{"compound": "Sn₂Ag₂Mg₃S₈", "space_group": "I4̄, No. 82", "method": "ML-r2SCAN", "max. piezo charge constant d (shear mode) [pC/N]": 13}